Estimated by a model fitted to DFT

formula, system, theory, migration barrier [eV]
corundum Al2O3, "vacancy-assisted diffusion of substitutional I on O sites, singly positive", surrogate r2SCAN meta-GGA, 4.57